Predictions of a model fitted to DFT for known or invented materials (not simulated directly).

With ML-r2SCAN, we obtain for a crystalline Ti₃ZrC₄/amorphous HfO₂ stack, interfacial oxygen 7 nm⁻² (remark: a learned potential made the glass; this method failed a lab check) an effective work function of 3.8 eV.
Calculations on Ac₃La₆NbO₂₁V₂ in #14 with ML-r2SCAN yield a clamped-ion dielectric permittivity ε(∞) of 4.4.
With ML-r2SCAN, we obtain for BeS₄Zn₃ in #215 (at 300 K) a κ_lat without phonon-isotope scattering of 22 W/mK.
Calculations on a (112) slab of B₉Rb₄Se₉ in #2 with ML-r²SCAN+rVV10 yield a VBM depth below vacuum of 4.8 eV.
With ML-r2SCAN, we obtain for amorphous Zn53W21Se14Ge12 oxide (remark: a learned potential made the glass) a low-frequency dielectric constant of 11.
Calculations on AsSiTe₂Ti₂ in #115 with ML-r²SCAN+rVV10 yield a G-modulus of 34 GPa.
Calculations on a (100) slab of FePd₆Tm in #225 with ML-r2SCAN yield a specific surface energy of 1.7 J/m².
Calculations on amorphous Zr49Ba40Ga11 oxide with ML-r²SCAN+rVV10 (remark: a learned potential made the glass) yield a ρ of 5.3 g/cm^3.
With ML-r²SCAN+rVV10, we obtain for the (3-1-24) surface of RhIrS3 in R-3 a VBM depth below vacuum of 5.4 eV.
With ML-r²SCAN with HSE06 band edges, we obtain for the N_{O} defect in BiCuO₈W₂ in #2 (remark: further charges may be stable) a charge-state transition level (-1/0) referenced to the VBM of 0.6 eV.
Calculations on Ru(0001) on a PbO(001) substrate with ML-r²SCAN+rVV10 (remark: this method failed a lab check) yield a reversible work per unit area to separate the interface into two free surfaces of 1.1 J/m².
With ML-r2SCAN, we obtain for Ca₂₄CdMg₇O₃₂ in #69 an electronic contribution to the dielectric constant from r2SCAN of 3.4.
With ML-r2SCAN, we obtain for K₄NpS₈Sc₃ in #166 an average electron effective mass of 0.7 mₑ.
With ML-r²SCAN+rVV10, we obtain for a (001) slab of Cl₂PdPo in #2 a VBM depth below vacuum of 6.7 eV.
With ML-r2SCAN, we obtain for BeGeP₂ in #122 a mean κ_lat at 300 K with no phonon–isotope scattering (r2SCAN phonon BTE) of 78 W/mK.
Calculations on O₆Ti₂Zr in #29 with ML-r²SCAN+rVV10 yield an enthalpy of formation of -3.5 eV per atom.
Calculations on Br₆Rb₂Ta in #225 with ML-r²SCAN+rVV10 yield an average electron effective mass of 1.9 mₑ.
With ML-r²SCAN with HSE06 band edges, we obtain for the PtSi/GaN(101̄0) metal-semiconductor junction (remark: this method failed a lab check) a Φ_Bn of 0.8 eV.
Calculations on a (110) slab of Ge₂O₆Zr in #15 (from the bulk band edges) with ML-r2SCAN yield a VBM depth below vacuum of 7.9 eV.
Calculations on the In₀.₃₇₅Ga₀.₆₂₅As₀.₈₁₂₅Sb₀.₁₈₇₅/InₓAl₁₋ₓAs (x = 0.1875) heterojunction, pseudomorphic on InP(110) with ML-HSE06 with spin–orbit coupling (remark: this method failed a lab check) yield a valence band offset ΔE_v (positive if lower in In₀.₁₈₇₅Al₀.₈₁₂₅As) of 0.6 eV.
With ML-r²SCAN+rVV10, we obtain for amorphous Al53Te39Zn8 oxynitride with 40% N (remark: a learned potential made the glass) an E_form of -1.6 eV per atom.
With ML-r2SCAN, we obtain for CLu₂Si₆SnY₉ in #5 a G-modulus of 50 GPa.
Calculations on amorphous Te₅₆S₂₃Ge₁₅As₆ with ML-r²SCAN+rVV10 (remark: a learned potential made the glass) yield a ρ of 4.8 g/cm^3.
With ML-r²SCAN+rVV10, we obtain for amorphous Sb25Se45S30 (remark: a learned potential made the glass) a ρ of 4.3 g/cm^3.